Compound & Space group & Method & Shear modulus μ [GPa] \\
\hline
tetragonal HfZrSb & P4/nmm, tetragonal & ML-r2SCAN meta-GGA & 36.9 \\
trigonal SrSb$_2$Te$_4$ & P3$_1$21, trigonal & ML-r2SCAN meta-GGA & 12.9 \\
hexagonal O$_{11}$As & P6$_3$/mmc, hexagonal & ML-r²SCAN+rVV10 & 11.1 \\
orthorhombic AgGa$_5$S$_8$ & Cmc2$_1$, orthorhombic & ML-r²SCAN+rVV10 & 23.3 \\
orthorhombic Nd$_2$GaSe & Cmcm, orthorhombic & ML-r²SCAN+rVV10 & 42.4 \\
tetragonal Zn$_2$NiPd$_2$Pt$_8$Rh$_6$ & P4/mmm, tetragonal & ML-r2SCAN meta-GGA & 95 \\
monoclinic Sr$_5$La$_4$Y$_6$S$_{20}$ & P2$_1$/m, monoclinic & ML-r²SCAN+rVV10 & 33.7 \\
tetragonal Zr$_2$Hf$_2$Co$_5$ & P4/mmm, tetragonal & ML-GGA-PBEsol & 59 \\
trigonal BaHf$_2$Ti$_{16}$N$_{18}$ & P3m1, trigonal & ML-r2SCAN meta-GGA & 157 \\
monoclinic MoCo$_3$Ni$_3$ & P2$_1$/m, monoclinic & ML-r2SCAN meta-GGA & 94 \\
tetragonal Tl$_2$HgSnSe$_4$ & I-42m, tetragonal & ML-r2SCAN meta-GGA & 11.9 \\
Na2Sr3P3Ir2O16 & P-3m1 & ML-r2SCAN meta-GGA & 42.7 \\
tetragonal Ba$_2$MgGa$_3$Ge$_4$ & P-4m2, tetragonal & ML-r2SCAN meta-GGA & 27.5 \\
monoclinic C$_{12}$H$_{14}$N$_2$O$_2$S$_4$ & P2$_1$/c, monoclinic & ML-r²SCAN+rVV10 & 5.8 \\
SrRuPdGe2 & I-4m2 & ML-r2SCAN meta-GGA & 56 \\
orthorhombic Y$_6$Fe$_7$Sn$_7$B & Fmmm, orthorhombic & ML-GGA-PBEsol & 50 \\
triclinic SrZr$_2$SeS$_4$ & P-1, triclinic & ML-r²SCAN+rVV10 & 27.6 \\
monoclinic Na$_2$Pr$_2$Cu$_2$O$_7$ & C2/c, monoclinic & ML-r²SCAN+U & 53 \\
tetragonal Sb$_2$IrZnN & P4/mmm, tetragonal & ML-r2SCAN meta-GGA & 59 \\
NaErP4O12 & P21/c & ML-r2SCAN meta-GGA & 38.6 \\
cubic TiScCr$_4$ & F-43m, cubic & ML-r2SCAN meta-GGA & 48.4 \\
orthorhombic Ta$_3$Nb$_4$Mo$_2$Pd$_3$ & Amm2, orthorhombic & ML-r2SCAN meta-GGA & 75 \\
monoclinic Ca$_2$NbBiO$_6$ & P2$_1$/c, monoclinic & ML-r²SCAN+U & 67 \\
rhombohedral CaZn$_2$Te$_3$O$_{12}$ & R-3c, rhombohedral & ML-GGA-PBEsol & 54 \\
rhombohedral Ti$_3$Ru$_4$Zn & R-3m, rhombohedral & ML-r2SCAN meta-GGA & 92 \\
triclinic C$_{15}$H$_{19}$ClO$_3$ & P-1, triclinic & ML-r²SCAN+rVV10 & 5.3 \\
trigonal Rb$_2$HfZrS$_2$Cl$_4$ & P-3m1, trigonal & ML-GGA-PBEsol & 13.8 \\
orthorhombic ScGe$_2$SbTe$_2$ & Pmn2$_1$, orthorhombic & ML-r2SCAN meta-GGA & 27.7 \\
Sc2RhGa & P21/m & ML-r2SCAN meta-GGA & 29.2 \\
trigonal Ca$_2$LaSe$_3$ & P-3m1, trigonal & ML-r2SCAN meta-GGA & 36.1 \\
Nb3Fe3B4 & Amm2 & ML-r2SCAN meta-GGA & 175 \\
triclinic Mg$_4$Ga$_3$P$_2$Rh$_3$ & P1, triclinic & ML-r2SCAN meta-GGA & 46.0 \\